Estimates for ideal, clean interfaces

Crystal	Functional	Remark	Work of separation [J/m²]
film of Nb4AlC3(0001) [P63/mmc] on YSi2(001) [I41/amd]	estimated r2SCAN+rVV10	-	4
Pnma PtSi(101) on Fm-3m Cu(110)	estimated r2SCAN+rVV10	-	2.9
film of CoGa(110) [Pm-3m] on TlAgTe(100) [Pnma]	estimated r2SCAN+rVV10	this method failed a lab check: work of separation	1.1
film of Sr2GeSe4(100) [Ama2] on Cu2SiS3(010) [Cc]	estimated r2SCAN+rVV10	-	0.6
film of TiIr3(111) [Pm-3m] on V8N(100) [P42/mnm]	estimated r2SCAN+rVV10	-	5.9
C2/m TaSb2(10-1) on Pmn21 Cu2CdSiS4(010)	estimated r2SCAN+rVV10	this method failed a lab check: work of separation	0.4
film of CoGe2(201) [Cmce] on NiF2(100) [P42/mnm]	estimated r2SCAN+rVV10	this method failed a lab check: work of separation	0.5
film of CaMg2N2(0001) [P-3m1] on AuBr(001) [P42/ncm]	estimated r2SCAN+rVV10	-	0.4
film of Ti3Al(10-10) [P63/mmc] on Dy(10-10) [P63/mmc]	estimated r2SCAN+rVV10	-	2.9
film of TiSi(210) [Pnma] on CaCrO4(110) [I41/amd]	estimated r2SCAN+rVV10	this method failed a lab check: work of separation	1.1
W(110) on HfSi(210) (FeB structure)	estimated r2SCAN+rVV10	this method has passed no lab check, and failed one on pairs that react	4.3
film of TiAl3(001) [I4/mmm] on AlP(110) [F-43m]	estimated r2SCAN+rVV10	this method failed a lab check: work of separation	2.1
film of IrSi(101) [Pnma] on FeCo(110) [Pm-3m]	estimated r2SCAN+rVV10	-	4.1
film of Ti2GaC(0001) [P63/mmc] on Y6WO12(10-11) [R-3]	estimated r2SCAN+rVV10	this method failed a lab check: work of separation	2.4
film of Mo5Si3(101) [I4/mcm] on Ga2O3(01-12) [R-3c]	estimated r2SCAN+rVV10	this method failed a lab check: work of separation	2.4
film of TiO(20-1) [C2/m] on AlSb(100) [F-43m]	estimated r2SCAN+rVV10	this method failed a lab check: work of separation	1.7